Predictions of a model fitted to DFT (not first-principles results).

According to ML-r²SCAN with HSE06 band edges, ScRh/6H-SiC (000$\bar{1}$) (remark: this method failed a lab check) has an n-type Schottky barrier height of 1.6 eV.
According to ML-r²SCAN with HSE06 band edges, V3Sb on Ge(110) (remark: this method failed a lab check) has an n-type Schottky barrier height of 0.6 eV.
At the ML-r²SCAN with HSE06 band edges level, HfRh$_3$/diamond (100) (remark: this method failed a lab check) shows an n-type Schottky barrier height of 4.3 eV.
At the ML-r²SCAN with HSE06 band edges level, BeCu/O-terminated diamond (100) (remark: this method failed a lab check) shows an n-type Schottky barrier height of 3.1 eV.
At the ML-r²SCAN with HSE06 band edges level, Ti$_2$Pd$_3$/InGaAs$_2$ (110) (remark: this method failed a lab check) shows an n-type Schottky barrier height of -0.1 eV.
At the ML-r²SCAN with HSE06 band edges level, HfZn$_2$/silicon (100) (remark: this method failed a lab check) shows an n-type Schottky barrier height of 0.3 eV.
According to ML-r²SCAN with HSE06 band edges, calcium monosilicide/aluminum nitride (0001) (remark: this method failed a lab check) has an n-type Schottky barrier height of 1.6 eV.
According to ML-r²SCAN with HSE06 band edges, vanadium nitride/zinc sulfide (001) (remark: this method failed a lab check) has an n-type Schottky barrier height of 1.4 eV.
According to ML-r²SCAN with HSE06 band edges, barium monogermanide/silicon (110) (remark: this method failed a lab check) has an n-type Schottky barrier height of 0.5 eV.
At the ML-r²SCAN with HSE06 band edges level, Ta$_5$B$_6$/gallium arsenide (100) (remark: this method failed a lab check) shows an n-type Schottky barrier height of 0.7 eV.
At the ML-r²SCAN with HSE06 band edges level, Pt7Cu on InGaP2(110) (remark: this method failed a lab check) shows an n-type Schottky barrier height of 0.9 eV.
According to ML-r²SCAN with HSE06 band edges, trimanganese silicide/gallium nitride (0001) (remark: this method failed a lab check) has an n-type Schottky barrier height of 0.9 eV.
At the ML-r²SCAN with HSE06 band edges level, nickel germanide/α-Ga$_2$O$_3$ (0001) (remark: this method failed a lab check) shows an n-type Schottky barrier height of 1.3 eV.
According to ML-r²SCAN with HSE06 band edges, titanium nitride/c-BN (110) (remark: this method failed a lab check) has an n-type Schottky barrier height of 2.9 eV.
According to ML-r²SCAN with HSE06 band edges, nickel monoboride/6H-SiC (000$\bar{1}$) (remark: this method failed a lab check) has an n-type Schottky barrier height of 1.0 eV.
According to ML-r²SCAN with HSE06 band edges, RhSn/silicon (100), with In segregation (remark: this method failed a lab check) has an n-type Schottky barrier height of 0.6 eV.
According to ML-r²SCAN with HSE06 band edges, Ag$_3$Sn/silicon (111), with Se segregation (remark: this method failed a lab check) has an n-type Schottky barrier height of 0.5 eV.
At the ML-r²SCAN with HSE06 band edges level, Sc3CoC4 on AlGaAs2(110) (remark: this method failed a lab check) shows an n-type Schottky barrier height of 0.7 eV.
According to ML-r²SCAN with HSE06 band edges, NiBi$_2$/4H-SiC (000$\bar{1}$) (remark: this method failed a lab check) has an n-type Schottky barrier height of 1.3 eV.
At the ML-r²SCAN with HSE06 band edges level, scandium trialuminide/silicon (110) (remark: this method failed a lab check) shows an n-type Schottky barrier height of 0.4 eV.
At the ML-r²SCAN with HSE06 band edges level, Zr3In on ZnO(0001) (remark: this method failed a lab check) shows an n-type Schottky barrier height of -0.3 eV.
According to ML-r²SCAN with HSE06 band edges, ScPd/H-terminated diamond (100) (remark: this method failed a lab check) has an n-type Schottky barrier height of 4.4 eV.
According to ML-r²SCAN with HSE06 band edges, HfOs/SiGe (100) (remark: this method failed a lab check) has an n-type Schottky barrier height of 0.5 eV.
At the ML-r²SCAN with HSE06 band edges level, LaSe on 3C-SiC(001) (remark: this method failed a lab check) shows an n-type Schottky barrier height of 0.7 eV.